Estimates, from a fitted model

For each compound: ML-estimated band gap [electron-volts]; ML-estimated bulk modulus B [gigapascals]; ML-estimated heat conductivity [W/(m K)]
Ge0.07Mn0.9Te0.93S0.1: 1.40 37.1 1.3
DyLuS3: 2.40 79 1.5
Li1.95Ag0.05CdSiS4: 3.61 49.3 2.2
RbSb5S8: 1.68 24.2 0.9
trigonal TeP (P-3m1, No. 164): 1.03 36.9 2.2
NdCa2NbO6: 3.94 137 1.9
Zr0.05Ti2.95O5: 0.31 190 3.1
K0.4Cs0.6Zn2BCl2O3: 6.24 26.3 2.0